Estimates, from a fitted model

Columns: ML-estimated band gap [eV]; ML-estimated linear thermal expansion coefficient [10⁻⁶ K⁻¹]; ML-estimated room-temperature thermal conductivity [W/(m K)]; ML-estimated volume per atom [Å³]; ML-estimated Debye temperature [kelvins]
Nd2Sn1.98Ru0.02O7 4.11, 8.0, 3.62, 13.31, 505
Br7Re3S7 1.44, 21.9, 2.08, 25.8, 152
Cs0.6Zn1.4Ni3S4 1.10, 17.9, 2.35, 18.89, 261
MoO6Sr2Ti 0.56, 9.3, 6.0, 12.19, 537
Ag4In8S8Si3Te12 1.43, 10.3, 0.459, 28.6, 169
Ba0.9Sr0.1Ag2GeSe4 (I222) 1.51, 15.3, 0.486, 26.4, 170
Mg2Te2O7 3.57, 8.8, 3.70, 11.88, 467
Gd3BMoO9 3.54, 8.3, 1.68, 12.42, 379
Cs0.4Rb0.6Be2F5 10.35, 26.3, 1.65, 14.93, 298
Si0.75Ga4Ge0.25S12Pb4 2.40, 11.6, 0.75, 23.6, 217
CdCs2F6Pd 3.07, 16.8, 1.51, 18.08, 256
V0.95Cr0.05Cu3Te4 0.66, 12.9, 2.94, 25.1, 202
C0.99O0.01 (Fd-3m) 5.31, 1.2, 1676, 5.73, 2163
Cr1.6La0.4TeO6 2.61, 5.7, 5.01, 11.36, 527
NaSi2 0.93, 21.5, 6.7, 21.4, 402
CsSc0.3In0.7Se2 2.44, 20.5, 0.52, 34.0, 149
Zn2Mo2.96Te0.04O8 1.73, 7.6, 4.36, 11.04, 475
Al4Si3 0.95, 10.0, 8.2, 19.13, 502
SrNb2Bi1.9Y0.1O9 3.70, 8.6, 1.25, 13.67, 366
TiNb3Al3O14 3.72, 5.6, 2.08, 11.15, 658
CdGaSbSe 0.99, 6.6, 4.49, 28.1, 218
BiCdIS2 1.75, 17.2, 0.58, 26.6, 173
Ag2P0.99Ta0.01S3 2.47, 13.9, 0.369, 20.9, 197
PdS0.03Se0.97O4 2.20, 18.9, 5.4, 15.25, 200